# Values estimated by a neural network (not simulated directly)

S4Sc2Sn [#62] | ML-r²SCAN+rVV10 | predicted band gap: 1.39 eV